Estimates for ideal, clean interfaces

* LaCuO3(11-20) grown on Zr5Te4(100): surrogate r2SCAN+rVV10 ideal work of separation (W_sep) 3.65 J m-2